C10H6AgNO2 [#15] by ML-r2SCAN+rVV10 => effective mass of electrons 3.9 m₀
BaCdInF7 [#63] by ML-DFT-r2SCAN => effective mass of electrons 0.55 m₀
KNa3GeO4 [#2] by ML-DFT-r2SCAN => effective mass of electrons 0.44 m₀
Ce2ThS5 [#62] by ML-DFT-r2SCAN => effective mass of electrons 1.16 m₀
Sr2Sc2O2S3 [#12] by ML-r2SCAN+rVV10 => effective mass of electrons 0.99 m₀
ordered BeTe0.5Se0.5 [#129] by ML-r2SCAN+rVV10 => effective mass of electrons 0.39 m₀
LuPaO4 [#166] by ML-DFT-r2SCAN => effective mass of electrons 3.5 m₀
Sr2Ni(BO3)2 [#12] by ML-r2SCAN+U => effective mass of electrons 12.5 m₀
SrMg3SiN4 [#84] by ML-DFT-r2SCAN => effective mass of electrons 0.39 m₀
Rb2PtCl6 [Fm-3m] by ML-HSE06 with spin-orbit coupling where it matters, over all directions => effective mass of electrons 0.69 m₀
Lu(OH)2Cl·2H2O [#15] by ML-r2SCAN+rVV10 => effective mass of electrons 0.46 m₀
GaNb3N6 [#1] by ML-DFT-r2SCAN => effective mass of electrons 0.86 m₀